Estimates, from a fitted model

For each compound: ML-estimated heat of formation [eV/at.]; ML-estimated bulk modulus K [gigapascals]; ML-estimated modulus of rigidity [gigapascals]
Rb₂O₅: -0.81, 18.3, 7.1
Ta₃F₇: -2.68, 84, 37.1
ZrAgSN (C2/c): -1.15, 108, 43.8
CeCuO₃: -2.50, 135, 57
Ba₀.₉K₀.₁Se₂ (I4/mmm): -1.50, 33.4, 14.1
PbSeS₃: -0.22, 29.8, 14.7
Li₆Mg₃P₄: -0.87, 45.5, 39.2
Li₂Ca₅: -0.03, 16.1, 6.6
K₃ZnCl₅: -2.06, 16.4, 8.7
AlFeSe₃: -0.72, 36.2, 19.6
Zr4Rh: -0.43, 108, 26.7
Co₂Te₃: -0.20, 69, 35.2
Ge₃Sb₄: 0.03, 42.0, 21.6
BaZr₃O₇: -3.74, 148, 79
Hf₃Al: -0.26, 115, 61
As₄Cs₂O₁₁: -1.63, 53, 30.9